Estimated by a model fitted to DFT

crystal, method, remark, work of separation [J/m²]
Pm-3m NiAl(110) on P-3m1 Nd2O2Se(0001), surrogate r2SCAN+rVV10, this method failed a lab check: work of separation, 1.11
Cmmm Ta5B6(010) on P-1 Ca2V2O7(101), surrogate r2SCAN+rVV10, this method failed a lab check: work of separation, 1.1
Fe(100)/ZrTe(11-20), surrogate r2SCAN+rVV10, -, 2.31
In₂S₃(001)/BaO₂(001), surrogate r2SCAN+rVV10, -, 0.66
P-3m1 HfTe2(0001) on P63/mmc Ta2AlC(0001), surrogate r2SCAN+rVV10, -, 1.42
Nb₃Ge(100)/TbZn(110), surrogate r2SCAN+rVV10, -, 3.12
Os(10-11)/SrMg(111), surrogate r2SCAN+rVV10, -, 3.11
Y(0001) in contact with MoN-terminated MoN(11−20), surrogate r2SCAN+rVV10, "this method has passed no lab check, and failed one on pairs that react", 3.5
CuS(0001)/OsP₂(010), surrogate r2SCAN+rVV10, this method failed a lab check: work of separation, 1.26
tetragonal MoO₂(001)/Li₂CeP₂(0001), surrogate r2SCAN+rVV10, this method failed a lab check: work of separation, 1.05
Pm-3n Mo3Ga(110) on Pm-3n Nb3Pt(110), surrogate r2SCAN+rVV10, -, 6.26
I4/mcm CoSn2(100) on F-43m GaSb(110), surrogate r2SCAN+rVV10, this method failed a lab check: work of separation, 0.88
R-3m B13C2(0001) on P63/mmc Zr(0001), surrogate r2SCAN+rVV10, -, 5.08
NbP(001)/Mn₃Ga(001), surrogate r2SCAN+rVV10, -, 3.56
CuAl₂(110)/LaZn₅(0001), surrogate r2SCAN+rVV10, -, 2.46
In(001)/ScN(100), surrogate r2SCAN+rVV10, this method failed a lab check: work of separation, 0.93
Au(111) in contact with B-terminated ScB₂(0001), surrogate r2SCAN+rVV10, "this method has passed no lab check, and failed one on pairs that react", 2.66
Cu(110)/MgF₂(110), surrogate r2SCAN+rVV10, this method failed a lab check: work of separation, 0.63
Xe(110)/BaSiO₃(001), surrogate r2SCAN+rVV10, -, 0.16
NdZn(110)/Sr₂GeSe₄(100), surrogate r2SCAN+rVV10, this method failed a lab check: work of separation, 1.36
MoP(0001)/MoB₂(01-12), surrogate r2SCAN+rVV10, -, 4.71
Fd-3m NdPt2(110) on Pnma CaSnO3(001), surrogate r2SCAN+rVV10, this method failed a lab check: work of separation, 2.44
Cmcm TaB(001) on P63/mmc LaSeF(10-10), surrogate r2SCAN+rVV10, this method failed a lab check: work of separation, 1.32
TcP₃(100)/YN(100), surrogate r2SCAN+rVV10, -, 1.03
TmIn₃(100)/PaAs(100), surrogate r2SCAN+rVV10, -, 1.58
Pnma Ca2Sn(001) on P63mc MgTe(11-20), surrogate r2SCAN+rVV10, -, 0.77
Fe₃Al(110)/hexagonal Co(0001), surrogate r2SCAN+rVV10, -, 5.07
Nb(110)/Ta₂C(01-11), surrogate r2SCAN+rVV10, -, 4.3
K₂Se₃(100)/As₂Se₃(010), surrogate r2SCAN+rVV10, -, 0.29
InBi(001)/Ca₂Sn(100), surrogate r2SCAN+rVV10, this method failed a lab check: work of separation, 1.07
monoclinic ZrO₂(11-1)/BAs(100), surrogate r2SCAN+rVV10, -, 1.62
Pnnm CrB4(101) on R-3m NaErS2(10-14), surrogate r2SCAN+rVV10, this method failed a lab check: work of separation, 1.11